ML-DFT (r2SCAN) predicts that FePdCu4 (P2/m, monoclinic) has a rigidity modulus of 56 GPa. ML-DFT (r2SCAN) predicts that the (01-11) surface of Ca2Ce2CuAu3Si4 (P-3m1) has an E_surf of 1.02 J m-2.